{"formula": "PmP2O6Br", "sg": "P4_32_12, tetragonal", "case": "Br hopping between interstitial positions, ion charge: 2, path: the easiest", "xc": "ML-HSE06 on a learned potential's paths", "E_m [eV]": 0.45}
{"formula": "mercury gallium tin arsenide HgGa2SnAs4", "sg": "I-42m, tetragonal", "case": "Vac_Hg migration, ion charge: 2, path: the easiest", "xc": "ML-HSE06 on a learned potential's paths", "E_m [eV]": 1.68}
{"formula": "fluorite-type NiSi2", "case": "Si hopping between interstitial positions, path: the easiest", "xc": "ML-r2SCAN on a learned potential's paths", "E_m [eV]": 0.69}
{"formula": "silver cadmium tin selenide Ag2CdSnSe4", "sg": "Pmn2_1, orthorhombic", "case": "Vac_Ag migration, ion charge: 1, path: the easiest", "xc": "ML-r2SCAN on a learned potential's paths", "E_m [eV]": 0.61}
{"formula": "titanium oxide TiO2", "sg": "P4_2/mnm, tetragonal", "case": "Vac_O migration, ion charge: -2, path: the easiest", "xc": "ML-r2SCAN+U on a learned potential's paths", "E_m [eV]": 1.09}
{"formula": "strontium hafnium molybdenum oxide Sr9Hf2Mo4O25", "sg": "Pbcn, orthorhombic", "case": "Vac_Sr migration, ion charge: 2, path: the easiest", "xc": "ML-HSE06 on a learned potential's paths", "E_m [eV]": 1.30}
{"formula": "lanthanum gold germanide LaAu2Ge2", "sg": "I4/mmm, tetragonal", "case": "Au hopping between interstitial positions, path: the easiest", "xc": "ML-r2SCAN on a learned potential's paths", "E_m [eV]": 0.21}
{"formula": "Cd2ZnAs6", "sg": "F222", "case": "Cd migration by the vacancy mechanism, charge: 3, path: the easiest", "xc": "ML-r2SCAN+rVV10 on a learned potential's paths", "E_m [eV]": 0.96}
{"formula": "CdSiSb2", "sg": "I-42d, tetragonal", "case": "Cd hopping between interstitial positions, ion charge: 2, path: the easiest", "xc": "ML-r2SCAN on a learned potential's paths", "E_m [eV]": 0.28}
{"formula": "Be2GeSiN4", "sg": "I-4, tetragonal", "case": "Be hopping between interstitial positions, ion charge: 2, path: the easiest", "xc": "ML-r2SCAN on a learned potential's paths", "E_m [eV]": 1.23}
{"formula": "zinc-blende AlN", "case": "Al hopping between interstitial positions, ion charge: 3, path: the easiest", "xc": "ML-r2SCAN on a learned potential's paths", "E_m [eV]": 2.60}
{"formula": "neodymium zirconium vanadium oxide Nd2ZrVO6", "sg": "P2_1/c, monoclinic", "case": "Zr hopping between interstitial positions, ion charge: 3, path: the easiest", "xc": "ML-HSE06 on a learned potential's paths", "E_m [eV]": 1.71}
{"formula": "gallium sulfide Ga2S3", "sg": "R-3m, rhombohedral", "case": "Vac_S migration, ion charge: -2, path: the easiest", "xc": "ML-r2SCAN+rVV10 on a learned potential's paths", "E_m [eV]": 0.93}
{"formula": "CaNpO4", "sg": "Cmmm", "case": "O migration by the vacancy mechanism, charge: 2, path: the easiest", "xc": "ML-r2SCAN+U on a learned potential's paths", "E_m [eV]": 0.66}
{"formula": "Nb-Fe-Co compound NbFeCo", "sg": "Cmcm, orthorhombic", "case": "Vac_Co migration, path: the easiest", "xc": "ML-r2SCAN on a learned potential's paths", "E_m [eV]": 1.33}
{"formula": "BaZn2(PO4)2", "sg": "Pmm2, orthorhombic", "case": "Ba hopping between interstitial positions, ion charge: 2, path: the easiest", "xc": "ML-r2SCAN on a learned potential's paths", "E_m [eV]": 1.04}
{"formula": "Ru6C5Te", "sg": "C2/m, monoclinic", "case": "Te hopping between interstitial positions, path: the easiest", "xc": "ML-r2SCAN on a learned potential's paths", "E_m [eV]": 0.86}
{"formula": "ZnCu3S4", "sg": "R3m", "case": "Zn migration by the interstitial mechanism, charge: 2, path: the easiest", "xc": "ML-r2SCAN on a learned potential's paths", "E_m [eV]": 0.44}
{"formula": "GeSb2Se4", "sg": "R-3m", "case": "Se migration by the vacancy mechanism, charge: -2, path: the easiest", "xc": "ML-HSE06 on a learned potential's paths", "E_m [eV]": 0.80}
{"formula": "Sc3GaO6", "sg": "R-3", "case": "Sc migration by the vacancy mechanism, charge: 1, path: the easiest", "xc": "ML-HSE06 on a learned potential's paths", "E_m [eV]": 2.07}
{"formula": "GeSb2Te4", "sg": "R-3m", "case": "Ge migration by the vacancy mechanism, charge: 2, path: the easiest", "xc": "ML-r2SCAN+rVV10 on a learned potential's paths", "E_m [eV]": 1.49}
{"formula": "titanium germanide TiGe", "sg": "Pnma, orthorhombic", "case": "Vac_Ge migration, path: the easiest", "xc": "ML-r2SCAN on a learned potential's paths", "E_m [eV]": 0.61}
{"formula": "Ra2Sm6InRhO17", "sg": "P-1, triclinic", "case": "Ra hopping between interstitial positions, ion charge: 2, path: the easiest", "xc": "ML-r2SCAN on a learned potential's paths", "E_m [eV]": 0.87}
{"formula": "lanthanum scandium oxide LaScO3", "sg": "Pnma, orthorhombic", "case": "Vac_La migration, ion charge: 3, path: the easiest", "xc": "ML-r2SCAN on a learned potential's paths", "E_m [eV]": 3.49}
{"formula": "lithium gallium telluride LiGaTe2", "sg": "I-42d, tetragonal", "case": "Vac_Li migration, ion charge: 1, path: the easiest", "xc": "ML-r2SCAN on a learned potential's paths", "E_m [eV]": 0.56}
{"formula": "rubidium mercury fluoride RbHgF3", "sg": "Pm-3m, cubic", "case": "Vac_Rb migration, ion charge: 1, path: the easiest", "xc": "ML-r2SCAN on a learned potential's paths", "E_m [eV]": 0.95}
{"formula": "SrAsO3", "sg": "P3m1", "case": "As migration by the vacancy mechanism, charge: 2, path: the easiest", "xc": "ML-HSE06 on a learned potential's paths", "E_m [eV]": 1.30}
{"formula": "gold tin antimonide Au3Sn2Sb", "sg": "P6_3/mmc, hexagonal", "case": "Vac_Sn migration, path: the easiest", "xc": "ML-r2SCAN on a learned potential's paths", "E_m [eV]": 0.83}
{"formula": "gadolinium cobalt selenide GdCoSe3", "sg": "Pnma, orthorhombic", "case": "Vac_Se migration, ion charge: -2, path: the easiest", "xc": "ML-HSE06 on a learned potential's paths", "E_m [eV]": 0.91}
{"formula": "rubidium radium sodium arsenide RbRa3Na2As3", "sg": "F-43m, cubic", "case": "Ra hopping between interstitial positions, ion charge: 3, path: the easiest", "xc": "ML-r2SCAN on a learned potential's paths", "E_m [eV]": 0.55}
{"formula": "barium tantalum oxide BaTa2O6", "sg": "Pbam, orthorhombic", "case": "Ba hopping between interstitial positions, ion charge: 2, path: the easiest", "xc": "ML-HSE06 on a learned potential's paths", "E_m [eV]": 3.27}